# Approximate values from a learned model for known or invented materials

[ML-HSE06] RbK2CuP2Si2 in P21: estimated energy gap = 1.58 eV
[ML-r2SCAN+rVV10] a-Ge-Se-Si (31 at.% Se and 25 at.% Si, balance Ge) (remark: a learned potential made the glass): formation energy = -0.02 eV per atom
[ML-r2SCAN+rVV10 with HSE06 band edges] Pb(111) on InTaO4(−111) (wolframite structure): n-type SBH = 1.91 eV
[ML-r2SCAN+rVV10] CrB31N32 in Imm2: effective mass of electrons = 6.1 m_0
[ML-r2SCAN and r2SCAN+rVV10] Ag2CdZrSe2S2 in C2: high-frequency dielectric constant = 6.64
[ML-r2SCAN+rVV10] amorphous germanium tin zinc oxide (Ge0.56Sn0.3Zn0.14O1.86) (remark: a learned potential made the glass): formation energy = -1.68 eV per atom
[ML-HSE06] Ge4Se3S in R3m: high-frequency dielectric constant = 15.8
[ML-HSE06] FeAlTiO5 in Cmc21, point defect Ti_Fe (remark: further charges may be stable): (+1/0) thermodynamic transition level above the valence band edge = 3.29 eV